These calculated values have been blurred a little, so none is exact

- wurtzite GaN (P63mc), B at a Ga site next to a Ga vacancy: approximate HSE06 (remark: B_Ga–v_Ga can rearrange into a lower defect) transition level above valence band (-1/-2) 1.03 eV
- rock-salt MgO, nearest-neighbour pair of a vacancy left by a missing O atom and Na substituting for Mg: approximate HSE06 energy of the 0/-1 transition above the valence band top 4.31 eV
- bixbyite In2O3 (Ia-3), Zr_In-F_i pair: approximate HSE06 transition level above valence band (+1/0) 1.09 eV
- baddeleyite-type HfO2, complex of the Cu_i defect and substitutional S on the O site at nearest-neighbour separation: approximate HSE06 (remark: a level of S_O–Cu_i may be missing) position of the +2/+1 level above the VBM 1.85 eV
- α-Al2O3, complex of magnesium substituting for aluminum and yttrium at an aluminum site: approximate HSE06 +1/0 level relative to the VBM 0.31 eV
- orthorhombic Si2N2O, Al on Si's site next to interstitial H: approximate HSE06 transition level above valence band (+1/0) -0.09 eV
- monoclinic Ga2O3, nearest-neighbor pair of Ti replacing a Ga atom and a S_O substitution: approximate HSE06 ε(+3/+1) − E_V 1.9 eV
- diamond-cubic Ge, nearest-neighbour configuration of the Si-on-Ge substitution and an empty Ge lattice site: approximate HSE06 transition level above valence band (0/-1) 0.03 eV